However they are worded, all statements below give machine-learned estimates of the named method's results, not calculations or measurements. Some random noise has been added.

We report the estimated HSE06 defect-pair binding energy (all species neutral, positive for attraction) for the vanadium-on-Si substitution immediately neighbouring one Ni atom in an interstitial position in SiGe (F-43m) as about 1.1 eV.
Evaluating the relaxed work of separation (cost per unit area of detaching the film, with the impurity on the more favourable face) for an interface holding 9.0 atoms/nm² of F between Bi(0001) and Pd2Si(0001) (Fe2P structure) (remark: not checked against measurements) with estimated r2SCAN gives 0.1 J/m².
In the case of Al occupying one Si site adjacent to substitutional Mn on the Si site in SiGe, ordered as zinc blende (the real alloy is random), the pair binding energy (neutral charge states, negative if unbound) from estimated HSE06 is about 0.1 eV.
At the estimated HSE06 level, the total binding energy (fully separated minus clustered, neutral charge states throughout) for the SiSb3V complex in germanium is about 4.3 eV.
For reference, the estimated HSE06 defect-pair binding energy for the first-neighbour pair formed by a single Co adatom and an extra Ni atom on the monolayer in monolayer WSe2 (remark: all defects neutral) is 1.6 eV.
Modelling the Ni3Sb/Si(001) heterointerface hosting the Bi-on-Si substitution (remark: an idealized interface) with estimated r2SCAN, one finds that the energy of segregation (dopant at the optimal interface site minus dopant in the semiconductor) is -0.9 eV.
